Surrogate-model predictions

monoclinic TaSb2(20-1)/cubic CaS(100); ML-estimated r2SCAN+rVV10 (remark: this method failed a lab check: work of separation); work of separation 0.39 J/m²